These calculated values have been blurred a little, so none is exact.

What does approximate r²SCAN give for the upper bound on the migration barrier (in all three dimensions) of Cr_{i} diffusion in As2GaIn (P-4m2, ordered zinc-blende, q = +1, unpaired electrons: 5)? 0.48 eV.
According to approximate r²SCAN, the transition level above valence band (-1/-2) for the (Va_{O}–Zr_{Y}) defect complex in cubic yttrium(III) oxide equals 4.62 eV.
With approximate PBE0, the binding energy (positive if they attract) (F_O(+1) + Si_Sc(-1) → F_O–Si_Sc(0)) for F on O's site next to Si on Sc's site in cubic Sc2O3 (Ia-3) is about 1.18 eV.
This section concerns TiSi(001) (Pnma) on top of ZnS(110) (F-43m) (remark: this method failed a lab check: a barrier's change between two metals on one substrate), whose hole barrier in approximate r²SCAN+rVV10 with HSE06 band edges is 1.69 eV.
Going by approximate HSE06+SOC, the shift of the electron barrier for Al for Si in plane 4 (site 1, with 1 Ge and 3 Si as neighbours) at a contact of amorphous Ti0.50(Si,Ge)0.50 on Si0.5Ge0.5, sample 3 should be 0.59 eV.
As for monolayer MgI2 stacked on monolayer CaFI, the electron barrier from the lower sheet into the upper with approximate r²SCAN+rVV10 with HSE06 band edges comes out at -0.81 eV.
We consider a Fe_{Ga} center in α-gallium(III) nitride, for which the approximate r²SCAN transition level above valence band (0/-1) is 2.61 eV.
At the approximate PBE0 level, the binding energy (positive if they attract) (La_Al(0) + v_Al(0) → La_Al–v_Al(0)) for the (Va_{Al}–La_{Al}) defect complex in alpha-aluminium oxide (R-3c) (remark: La_Al–v_Al(0) can rearrange into a lower defect; the host may rearrange around La_Al–v_Al(0); La_Al–v_Al can rearrange into a lower defect; v_Al can rearrange into a lower defect) is about 2.32 eV.
